{"formula": "a-Co–Sn–B (66 at.% Co, 23 at.% Sn and 11 at.% B)", "xc": "ML-DFT (r2SCAN)", "remark": "a learned potential made the glass", "E_form [eV/atom]": 0.17}
{"formula": "β-Ga0.5Al1.5O3/β-Al0.75In0.5Ga0.75O3 heterostructure (substrate: β-Al1.25In0.25Ga0.5O3(−201))", "xc": "an ML model of a dielectric-dependent hybrid + spin-orbit coupling", "remark": "this method failed a lab check", "barrier height for electrons going from the first layer to the second layer [eV]": -1.10}
{"formula": "Ba2Ca4H6Se3", "sg": "Cc", "xc": "ML-hybrid DFT (HSE06)", "predicted bandgap energy [eV]": 3.44}
{"formula": "Rb5HoMn5O12", "sg": "Pmmn", "xc": "ML-r2SCAN+rVV10", "rigidity modulus [GPa]": 40.7}
{"formula": "Tl(0001)/calcite-structured CaCO3(10−14)", "xc": "ML-r2SCAN+rVV10 with HSE06 band edges", "ΦBn [eV]": 3.14}
{"formula": "melt-quenched amorphous aluminum boron titanium oxide (B/(Al+B+Ti) = 0.32, Ti/(Al+B+Ti) = 0.05)", "xc": "ML-r2SCAN+rVV10", "remark": "a learned potential made the glass", "mass density [g/cc]": 2.85}
{"formula": "V3Si/CdS(000-1)", "xc": "ML-DFT (r2SCAN)", "γ_int [J/m^2]": 0.18}
{"formula": "CsKCa6Ge2As2", "sg": "P2/m", "case": "temperature: 300", "xc": "ML-DFT (r2SCAN)", "Tr(κL)/3 of the isotopically pure material at 300 K (BTE, r2SCAN functional) [W/(m·K)]": 1.00}
{"formula": "Cu2MoSeO6", "sg": "Pbca", "xc": "ML-r2SCAN+rVV10", "bulk modulus [GPa]": 49.9}
{"formula": "Pt3RhSe4I2F2", "sg": "P1", "xc": "ML-DFT (r2SCAN)", "ΔHf [eV/atom]": -0.64}
{"formula": "TiBe30Nb3Cu3Pt", "sg": "Cmce", "xc": "ML-DFT (r2SCAN)", "unscreened plasma frequency [eV]": 2.83}
{"formula": "Ag2BeSiS4", "sg": "Pmn21", "case": "Ag vacancy", "xc": "ML-r2SCAN with HSE06 band edges", "remark": "further charges may be stable", "charge-state transition level (-1/0) referenced to the VBM [eV]": 0.19}
{"formula": "melt-quenched amorphous silicon sodium oxide (Na/(Si+Na) = 0.21)", "xc": "ML-DFT (r2SCAN)", "remark": "a learned potential made the glass", "low-frequency dielectric constant": 4.85}
{"formula": "Mg3Al2As4", "sg": "P-3m1", "xc": "ML-DFT (r2SCAN)", "rigidity modulus [GPa]": 28.7}
{"formula": "GaAs/Ga0.5625Al0.4375As heterostructure (substrate: Ge(110))", "xc": "ML-HSE06 + spin-orbit coupling", "remark": "this method failed a lab check", "barrier height for holes going from the first layer to the second layer [eV]": 0.26}
{"formula": "Hf3Cu4Zn2", "sg": "C2/m", "xc": "ML-DFT (r2SCAN)", "predicted bandgap energy [eV]": 0.00}